* yttrium orthoniobate in P2/c, monoclinic: ML-r2SCAN reflectivity below the band gap 0.13
* Bi2Mg6O9Rh2S3 in R-3c, rhombohedral: ML-HSE06 reflectivity below the band gap 0.17
* Cl8Li6Mg in Fm-3m, cubic: ML-r2SCAN reflectivity below the band gap 0.061
* CaO6Sr2W in C2/m, monoclinic: ML-HSE06 reflectivity below the band gap 0.10
* CuC2NH2I in P-1, triclinic: ML-r2SCAN and r2SCAN+rVV10 reflectivity below the band gap 0.13
* As2CuYZn in P3m1, trigonal: ML-r2SCAN reflectivity below the band gap 0.37
* O6PdSbTl in P-31c, trigonal: ML-r2SCAN+U and HSE06 reflectivity below the band gap 0.17
* KSrI2F in P4/nmm: ML-HSE06 reflectivity below the band gap 0.07
* Mg2SiSnO6 in P21/c: ML-r2SCAN reflectivity below the band gap 0.09
* BaCaHf2N4 in P-1, triclinic: ML-r2SCAN reflectivity below the band gap 0.20
* O3TiTl2 in P21, monoclinic: ML-HSE06 reflectivity below the band gap 0.15
* beta-tellurium(VI) oxide: ML-HSE06 reflectivity below the band gap 0.12
* Zn(NH3)CO3 in Pna21: ML-HSE06 reflectivity below the band gap 0.043
* lithium fluoride in P63mc, hexagonal: ML-HSE06 reflectivity below the band gap 0.025
* Pr3Si2O8Br in C2/c: ML-HSE06 reflectivity below the band gap 0.09
* LaRb2Te4Y in P21/m, monoclinic: ML-r2SCAN+rVV10 and PBEsol+U reflectivity below the band gap 0.18
* CaGaHSn in P3m1, trigonal: ML-HSE06 reflectivity below the band gap 0.33
* ordered TcTe0.5S1.5 in P-6m2, hexagonal: ML-r2SCAN and r2SCAN+rVV10 reflectivity below the band gap 0.36
* Ba3CaNi2W2O12 in P1: ML-r2SCAN+U and HSE06 reflectivity below the band gap 0.13
* Tl2ThTeO6 in P21/c: ML-HSE06 reflectivity below the band gap 0.13
* LiAl2PS2 in Pnnm: ML-r2SCAN reflectivity below the band gap 0.14
* NaNbPSe2O2 in P21/m: ML-r2SCAN reflectivity below the band gap 0.17
* BaClCuO3Sm in P4/nmm, tetragonal: ML-r2SCAN and HSE06 reflectivity below the band gap 0.12
* HfO8U2 in P-3m1, trigonal: ML-r2SCAN and r2SCAN+rVV10 reflectivity below the band gap 0.15
* Au2S4Se3W3 in P-3m1, trigonal: ML-r2SCAN and r2SCAN+rVV10 reflectivity below the band gap 0.30
* Ba2MnO17Ti7 in Cm, monoclinic: ML-r2SCAN+U and HSE06 reflectivity below the band gap 0.14
* Ba3SrSi8O8N8 in P1: ML-r2SCAN reflectivity below the band gap 0.09
* Mn2O6SiSn in I41/acd, tetragonal: ML-r2SCAN+U and HSE06 reflectivity below the band gap 0.09
* BaSrLa4O8 in Pmc21: ML-r2SCAN reflectivity below the band gap 0.12
* Sr7CaMn2O12 in R32: ML-r2SCAN reflectivity below the band gap 0.12
* FKMnO4S in P-1, triclinic: ML-HSE06 reflectivity below the band gap 0.044
* As7BrH2 in P213, cubic: ML-HSE06 reflectivity below the band gap 0.20